Estimated by a model fitted to DFT

estimated HSE06 run on diamond cubic Si in Fd-3m, Ag on the Si sublattice next to a single Si interstitial finished: defect-pair binding energy for Ag_Si(0) + Si_i(0) → Ag_Si–Si_i(0) = 3.09 eV
ML-estimated HSE06 run on m-HfO2, Re on Hf's site next to Si on Hf's site finished: binding energy (positive if they attract) (Re_Hf(-2) + Si_Hf(-2) → Re_Hf–Si_Hf(-4)) = -0.56 eV
ML-predicted HSE06 run on β-Ga2O3, Mo-on-Ga substitution adjacent to an interstitial Be atom finished: binding energy with pair and constituents neutral = 0.35 eV
ML-predicted HSE06 run on sapphire (Al2O3), Fe at an Al site next to an In_Al substitution finished: binding energy (positive if they attract) (Fe_Al(-2) + In_Al(0) → Fe_Al–In_Al(-2)) = 0.27 eV